Tl2Sr3S6 (Pbam, #55); ML-r²SCAN; hole mass 1.16 m_e
C10H12CuN8O (P-1, #2); ML-r2SCAN+rVV10; hole mass 16.0 m_e
sodium tetrachloroindate (NaInCl4) (I41/a, #88); ML-r2SCAN+rVV10; hole mass 5.8 m_e
La10H12Br2O6S2 (P21/c, #14); ML-r2SCAN+rVV10; hole mass 1.94 m_e
CuScSnS3 (P21/m, #11); ML-r²SCAN; hole mass 1.09 m_e
KBiSe2 (R-3m); ML-r2SCAN+rVV10; hole mass 1.34 m_e
In3IrO7 (C2221, #20); ML-r²SCAN; hole mass 2.74 m_e
Cs2Ag2SeS (Amm2, #38); ML-r2SCAN+rVV10; hole mass 1.23 m_e
SrLuAuTeSe2 (Cmcm, #63); ML-r2SCAN+rVV10; hole mass 0.45 m_e
Ag3Cu3As2S8 (P1, #1); ML-r²SCAN; hole mass 0.94 m_e
CoAl3O6 (R3, #146); ML-r2SCAN+U; hole mass 5.4 m_e
Mg3Ge2O7 (P21/c, #14); ML-r²SCAN; hole mass 5.7 m_e